Surrogate-model predictions

formula; symmetry; case; theory; result
fcc Au; -; In substituting Au and migrating via a Au vacancy; ML-estimated r2SCAN; hopping barrier for long-range diffusion 0.85 eV
InP; F-43m; interstitial Re diffusion, zinc-blende, charge +1; ML-predicted HSE06; migration energy 1.2 eV
ZnSe; F-43m; F hopping via vacancies, zinc-blende, on Se's site, paired with a vacancy of Se, charge +3; ML-predicted r2SCAN; migration barrier 1.5 eV
HfSiO4; I41/amd; Ag on interstitial sites, q = +2, zircon-type; ML-estimated r2SCAN; kinetic barrier to long-range diffusion 0.31 eV